{"formula": "C4H6N14Ni", "sg": "P-1", "xc": "ML-HSE06", "estimated energy band gap [eV]": 3.9}
{"formula": "NiRh3(131) slab", "sg": "Cmcm", "xc": "ML-r2SCAN", "E_vac − EF [eV]": 5.0}